Neural-network predictions for materials that may not exist (not simulated directly).

When the SrSn₀.₇₅Ti₀.₂₅O₃/KNbO₃ heterojunction, strained to SrTiO₃ (001) is calculated with an ML model of a dielectric-dependent hybrid with spin–orbit coupling (remark: this method failed a lab check), the electron barrier from the first layer into the second is -2.1 eV.
When the (110) surface of Cr2TeO6 (space group P42/mnm) is calculated with an ML model of the study of adsorption in HSE06+D4 (starting from r2SCAN's structures), the adsorption energy of S by HSE06+D4 is -0.6 eV.
We ran ML-r²SCAN on the CsAlSBr₂ (0 1 0) surface (space group P1̄) and found that its ionization potential is 6.0 eV.
When the amorphous SiO₂/HfO₂ interface modified by an oxide layer of 50 at.% Na and 50 at.% Sr on a cation basis is calculated with ML-r²SCAN (remark: a learned potential made the glass; this method failed a lab check; the HfO2 is largely crystalline), the threshold shift is -1.42 V.
When the amorphous SiO₂/HfO₂ interface modified by an oxide layer of 75 at.% Sm and 25 at.% Nd on a cation basis is calculated with ML-r²SCAN (remark: a learned potential made the glass; this method failed a lab check; the HfO2 is largely crystalline), the threshold shift is -0.52 V.
When a-Si₀.₇B₀.₂₅Al₀.₀₅O₁.₈₅ is calculated with ML-r²SCAN (remark: a learned potential made the glass), the static dielectric constant is 3.7.
We ran an ML model of a dielectric-dependent hybrid with spin–orbit coupling on the β-AlIn₀.₂₅Ga₀.₇₅O₃/β-AlIn₀.₅Ga₀.₅O₃ heterojunction, strained to β-Al₁.₂₅Ga₀.₇₅O₃ (010) (remark: this method failed a lab check) and found that its electron barrier from the first layer into the second is -0.7 eV.
We ran ML-HSE on MgSb₄Se₇ (space group C2/m) and found that its predicted band gap is 0.7 eV.
We ran ML-r2SCAN+U on BaMo₂(P₂O₇)₂ (space group C2/c) and found that its mean electron mass is 5 electron masses.
When the SrSn₀.₅Ti₀.₅O₃/PbTi₀.₇₅Ge₀.₂₅O₃ heterojunction, strained to SrTiO₃ (001) is calculated with an ML model of a dielectric-dependent hybrid with spin–orbit coupling (remark: this method failed a lab check), the electron barrier from the first layer into the second is -1.4 eV.
We ran ML-HSE06 with spin–orbit coupling on In0.375Ga0.625As0.375P0.625/Cd0.4375Mg0.5625S0.9375Se0.0625 on Zn0.4375Mg0.5625S(110) (remark: this method failed a lab check) and found that its hole barrier from the first layer into the second is 1.7 eV.
When P on the Si site in Li₄Zn₂GaSi₃Se₉ (space group C2/m) is calculated with ML-r2SCAN with HSE06 band edges (remark: further charges may be stable), the transition level above valence band (+1/0) is 1.3 eV.